# A fitted model's guesses for possibly hypothetical materials

We ran ML-r²SCAN on Ga₄Y₂Ba₆O₁₅ (space group C2) and found that its average electron effective mass is 0.44 m_e. When DyRbSe₂ (space group R-3m) is calculated with ML-r2SCAN and r2SCAN+rVV10, the static εr is 11.2. When glassy GaLaSrOx (Ga:La:Sr = 75:18:7) is calculated with ML-r2SCAN+rVV10 (remark: a learned potential made the glass), the mass density (ρ) is 5.32 g/cm3. When a Ca₀.₅Pb₀.₅Hf₀.₂₅Sn₀.₇₅O₃/K₀.₅Ag₀.₅Ta₀.₇₅Sb₀.₂₅O₃ heterostructure, coherently strained to (001)-oriented SrTiO₃ is calculated with an ML model of a dielectric-dependent hybrid + spin-orbit coupling (remark: this method failed a lab check), the conduction-band offset (K₀.₅Ag₀.₅Ta₀.₇₅Sb₀.₂₅O₃ minus Ca₀.₅Pb₀.₅Hf₀.₂₅Sn₀.₇₅O₃) is -1.20 eV. We ran ML-r2SCAN and r2SCAN+rVV10 on BiPdCe (space group F-43m) and found that its static εr is 22.3. We ran ML-r²SCAN on Hg₇In₃ (space group Im-3m) and found that its bulk modulus K is 35.5 GPa. When VSb2 on AlGaN2(10-10) is calculated with ML-r2SCAN with HSE06 band edges (remark: this method failed a lab check), the electron injection barrier is 1.54 eV. When a (212)-oriented ScAl₈Si₁₆Au₇ surface (space group Pmm2) is calculated with ML-r²SCAN, the vacuum work function is 4.60 eV. We ran an ML model of a dielectric-dependent hybrid + spin-orbit coupling on a SrSnO₃/CaSnO₃ heterostructure, coherently strained to (001)-oriented SrHfO₃ (remark: this method failed a lab check) and found that its valence-band offset (SrSnO₃ minus CaSnO₃) is 0.06 eV. When PdPt2Au8 (space group C2/m) is calculated with ML-r²SCAN, the intraband plasma frequency is 5.99 eV. When glassy Ge–Sb (85 at.% Ge and 15 at.% Sb) is calculated with ML-r2SCAN+D3 (remark: a learned potential made the glass), the formation energy per atom is -0.08 eV atom⁻¹. We ran an ML model of a learned potential on glassy Si–Se–S (12 at.% Si, 78 at.% Se and 10 at.% S) and found that its mass density (ρ) is 3.53 g/cm3.